Output of a DFT surrogate for known or invented materials

Calculations on Fe8Co2PtRh6 in P2_1/c, monoclinic with ML-r²SCAN yield an estimated energy gap of 0.0 eV.